the a-SiO2/a-HfO2 heterostructure with a ternary oxide interlayer of 75 cation% Th and 25 cation% B was studied in ML-r2SCAN meta-GGA (remark: a learned potential made the glass; this method failed a lab check; the HfO2 is largely crystalline), where its threshold shift equals -0.38 V. an I3 La2 N1(110) slab in P-1, No. 2 was studied in ML-r2SCAN meta-GGA, where its ionization energy equals 6.2 eV. orthorhombic TiSi(210) on a SiC(110) (F-43m) substrate, coincidence cell 3 was studied in ML-r2SCAN+rVV10 with HSE06 band edges (remark: this method failed a lab check), where its electron barrier equals 0.5 eV. A Si-for-Ga substitution (Si_Ga) in As1 Cu1 Ga2 Te2 in I-4m2, No. 119 was studied in ML-DD-RSH-CAM (remark: further charges may be stable), where its transition level above valence band (+1/0) equals 1.1 eV.